Machine-learning estimates, not calculations

surrogate r2SCAN+rVV10 gives P213 CoSi(110) on Pnma SrCaSi(100) (remark: this method failed a lab check: work of separation) a work of separation of 1.6 J/m2. surrogate r2SCAN+rVV10 predicts that the Al₃Sc(111)/SiO₂(110) (rutile type) interface (remark: this method failed a lab check: a work of adhesion's change between two substrates) has a work of separation of 1.2 J/m2. surrogate r2SCAN+rVV10 gives a Pd(100) [Fm-3m]/Y₃Ge₅(001) [Fdd2] junction a work of separation of 4.5 J/m2. surrogate r2SCAN+rVV10 predicts that a ZrTe(10-11) [P-6m2]/CsPbBr₃(110) [Pm-3m] junction (remark: this method failed a lab check: work of separation) has a work of separation of 1.3 J/m2.